Ge1 O6 Se2 in P21/c / ML-DFT-HSE06 / birefringence 0.111